C3 Co6 Ge5 Ti1 Y6(150) in Cmcm by ML-r²SCAN => work function 3.5 eV
Sc3 Sn1 in P6₃/mmc by ML-r²SCAN => mean linear thermal expansion at 300 K 12 ppm/K
N3 Na3 O1(201) in P4/mbm by ML-r²SCAN+rVV10 => ionization potential 3.1 eV
Zr3Cu4Si2 on AlSb(001) by ML-r²SCAN with HSE06 band edges (remark: this method failed a lab check) => electron barrier 0.9 eV
bilayer Zn(OH)2 by ML-r²SCAN+rVV10 (remark: this method failed a lab check) => work of separation 0.53 J/m²
Ac6 Ag2 Rb2 Sn1 Te13 in P3₂21 by ML-r²SCAN => shear modulus 13 GPa
amorphous Zr57Ti27Si16 oxide by ML-r²SCAN+rVV10 (remark: a learned potential made the glass) => formation energy -3.4 eV/atom
Cl1 Mn1 O1(010) in P2₁/m by ML-RPBE => adsorption energy of O by RPBE 3.1 eV
Al1 Ni3 Te2(20-21) in P6₃/mmc by ML-r²SCAN+rVV10 => work function 4.6 eV
MnPdF4 in P213 by ML-HSE06 => estimated band gap 2.9 eV
amorphous (TiO₂)₀.₇₄₆(Nb₂O₅)₀.₁₈₃(SiO₂)₀.₀₇₁ by ML-r²SCAN (remark: a learned potential made the glass) => static dielectric constant 26
Ag1 Cu2 F5 in Cmcm by ML-r²SCAN => mean electron mass 6 electron masses